Machine-learning estimates for materials that may not exist (not simulated directly)

According to ML-r²SCAN+rVV10, a neutral S vacancy in Al4(P2S6)3 in C2 (S-rich) has a defect formation enthalpy ΔH_f of 1.03 eV.

According to ML-r2SCAN, a neutral O vacancy in Sr3LaNb3O12 in R3 (O-rich) has a defect formation enthalpy ΔH_f of 6.16 eV.

At the ML-r2SCAN level, a neutral O vacancy in CsK2GePd2O3 in P-1 (O-rich) shows a defect formation enthalpy ΔH_f of 3.59 eV.

According to ML-r²SCANh, a neutral O vacancy in Ca3NiO4 in Pm-3m (O-rich) has a defect formation enthalpy ΔH_f of 5.63 eV.

According to ML-r2SCAN, a neutral N vacancy in Ba3Ga3N5 in C2/c (N-rich) has a defect formation enthalpy ΔH_f of 1.94 eV.

According to ML-r2SCAN, a neutral N vacancy in Be6Sc5N9 in R-3m (N-rich) has a defect formation enthalpy ΔH_f of 3.30 eV.

According to ML-r2SCAN, a neutral Se vacancy in AgGa5Se4S4 in P-42m (Se-rich) has a defect formation enthalpy ΔH_f of 1.89 eV.

According to ML-r2SCAN, a neutral C vacancy in Be4SiC3 in R-3m (C-rich) has a defect formation enthalpy ΔH_f of 2.47 eV.